These calculated values have been blurred a little, so none is exact

* monoclinic HfO2 in P2_1/c, vacancy-tungsten pair (v_O–W_Hf): approximate HSE06 hybrid DFT (-/2-) double acceptor level above the valence band 4.7 eV